Rough figures, taken from calculations and perturbed at random.

The approximate HSE06+SOC hole barrier from the first layer into the second for the interface of In0.3125Al0.6875As0.5625Sb0.4375 with InAs0.375P0.5Sb0.125 grown on GaSb(001) is about 0.1 eV.
Approximate dielectric-dependent hybrid+SOC electron barrier from the first layer into the second for β-AlGaO3/β-Ga2O3 on β-Ga2O3(001): about -1.02 eV.
Modelling Ni-vacancy-assisted migration of Ni-site In in fcc Ni (Fm-3m) with approximate r²SCAN, one finds that the top of the highest hop in which the guest moves is about 0.69 eV.
Based on approximate r2SCAN+rVV10 with HSE06 band edges, the electron barrier from the lower sheet into the upper for a bilayer with PbI2 on top of MoxW1−xS2 (x = 0.25) is estimated at about -0.7 eV.
Here the metastable transition level above valence band (+6/+5) for Zr_In-C_O in bixbyite In2O3 (Ia-3) (remark: the host may rearrange around C_O–Zr_In(+5); C_O–Zr_In(+5) may not be converged) is given by approximate r²SCAN as about 0.33 eV.
Within approximate PBE0, the binding energy (positive if they attract) (Cl_O(+1) + La_Al(+1) → Cl_O–La_Al(+2)) for Cl on O's site next to La on Al's site in α-Al2O3 (R-3c) comes to about 0.3 eV.
Here the energy relative to the main interface site (in place of In, in the seventh atomic layer of InP) for Sc incorporated on Ga or In sites at the In0.5Ga0.5As/InP(001) heterojunction interface (1.43×10¹⁴ per cm²) is given by approximate r²SCAN as about 0.00 eV.
The approximate HSE partition energy (inside In0.5Ga0.5As less inside InP) for Bi incorporated on As or P sites at the In0.5Ga0.5As/InP(001) heterojunction interface (1.43×10¹⁴ per cm²) is -0.2 eV.
Estimated binding energy (positive if they attract) (C_O(+6) + F_O(+1) → C_O–F_O(+7)) for F_O-C_O in alpha-Al2O3 (remark: C_O–F_O(+7) has rearranged away from the named sites; C_O–F_O(+7) may not be converged; C_O(+6) may not be converged) (approximate PBE0): -2.0 eV.
The table lists the approximate HSE06+SOC hole barrier from the first layer into the second for the interface of InxGa1−xAs (x = 0.5) with GaAs1−xSbx (x = 0.8125) grown on InP(001) as -0.7 eV.
